Surrogate-model predictions

Formula & Theory & Remark & Work of separation [J m-2] \\
\hline
film of TiAl(101) on TiSi(110) & ML-estimated r2SCAN+rVV10 & this method has passed no lab check, and failed one on pairs that react & 3.04 \\